{"compound": "monoclinic Al3Te4As4W", "space_group": "Pm", "method": "ML-DFT (r2SCAN)", "electron effective mass [m₀]": 1.08}
{"compound": "CuMoO4", "space_group": "P2/c", "system": "O migration by the vacancy mechanism, charge: -2, path: the easiest", "method": "ML-HSE06 on a learned potential's paths", "activation barrier for hopping [eV]": 0.85}